| Formula | Space group | Case | Method | Remark | Result |
|---|---|---|---|---|---|
| monolayer Sb2Te3 supported on Mo (111) | - | - | ML-r²SCAN+rVV10 | - | work of adhesion W_adh for rigid separation 3.24 J/m2 |
| CuScP2Se6 | R3 | at T = 300 K | ML-r²SCAN+rVV10 | - | isotopically pure κ_ph 1.84 W/(m·K) |
| film of Ag on AlGaN2 (0001) | - | - | ML-r²SCAN with HSE06 band edges | this method failed a lab check | barrier height Φ_Bn 1.56 eV |
| Ba3AlO5 | Pnma | - | ML-r2SCAN meta-GGA | without LO-TO splitting | highest-frequency Γ mode without LO–TO splitting 782 cm^-1 |
| TiCuGeAuSe12 | Pm | - | ML-r2SCAN meta-GGA | - | bare plasma frequency ω_pl 0.99 eV |
| Fr3Ag3As2 | R-3m | temperature: 300 | ML-r²SCAN+rVV10 | - | direction-averaged phonon thermal conductivity of the isotopically pure crystal at 300 K from the Boltzmann transport equation with r2SCAN 0.49 W/(m·K) |
| SrPdSc3 | I4mm | - | ML-r2SCAN meta-GGA | - | mean linear CTE at 300 K 12.3 10⁻⁶/K |
| antiperovskite K3OI (100) grown on cubic RbAu (100) | - | - | ML-r²SCAN+rVV10 with HSE06 band edges | - | valence band offset ΔE_v (positive if lower in RbAu) -0.60 eV |
| KSi2Bi2P2O10 | R-3m | - | ML-HSE06 hybrid DFT | - | predicted band gap E_g 0.00 eV |
| film of ScPd3 on GaSb (001) | - | - | ML-r²SCAN with HSE06 band edges | this method failed a lab check | barrier height Φ_Bn 0.34 eV |
| Ba3La2Sb4 | C2221 | Ba–La antisite pair, charge: 0 | ML-r²SCAN+rVV10 | - | antisite pair formation energy (nearby sites) 0.52 eV |
| Cs2LiScBr6 | P21/c | - | ML-r²SCAN+rVV10 | - | hole mass 2.98 m_e |